# Properties predicted by machine learning

Calculations on the (0001) surface plane of Sc₂InP (R3̄m) with ML-RPBE yield a ΔE_H (RPBE) of -0.87 eV.
With an ML model of the study of adsorption in HSE06 (starting from r2SCAN's structures), we obtain for the (110) surface plane of ZrNb₃C₄ (Pm3̄m) a hybrid-DFT (HSE06) adsorption energy for *H of -0.35 eV.
Calculations on the (110) surface of HfTi2Si2 (P4/mbm) with an ML model of the study of adsorption in HSE06+D4 (starting from r2SCAN's structures) yield a H* adsorption energy ΔE_ads (hybrid DFT, HSE06+D4) of -1.37 eV.
With ML-r²SCAN, we obtain for the (2-1-13) surface of CaSc2ZrO6 (R3) an OOH adsorption energy (r2SCAN) of 3.49 eV.
With ML-RPBE, we obtain for the (1110) surface plane of ordered Mg₀.₂Cd₀.₈Te (I4̄m2) a ΔE_S (RPBE) of 0.58 eV.
With ML-RPBE, we obtain for the (221) surface plane of La₂MgNi₂ (P4/mbm) a ΔE_H (RPBE) of -0.57 eV.
With an ML model of the study of adsorption in HSE06+D4 (starting from r2SCAN's structures), we obtain for the (100) surface of FeV3O9 (C2/c) an energy of adsorption of H₂O from the D4-corrected HSE06 hybrid functional of -0.97 eV.
With an ML model of the study of adsorption in HSE06+D4 (starting from r2SCAN's structures), we obtain for the (011̄2) surface plane of La₂₀Sb₇ (R3̄) an O* adsorption energy ΔE_ads (hybrid DFT, HSE06+D4) of -3.67 eV.